Within ML-DFT-r2SCAN, amorphous cobalt-tantalum-boron (68 at.% Co, 8 at.% Ta and 24 at.% B) (remark: a learned potential made the glass; the modulus is about 15% above a fully relaxed glass's) is found to have a Young's modulus of 198 GPa. amorphous Ta35Ti35Si30 oxide was studied in ML-r2SCAN+rVV10 (remark: a learned potential made the glass), where its Young's modulus equals 83 GPa. amorphous As72Te15Zn13 oxide was studied in ML-r2SCAN+rVV10 (remark: a learned potential made the glass), where its Young's modulus equals 48.3 GPa. non-crystalline Hf₁₅.₇Ca₁₃.₁Nb₇.₇O₆₃.₆ was studied in ML-r2SCAN+rVV10 (remark: a learned potential made the glass), where its Young's modulus equals 100 GPa.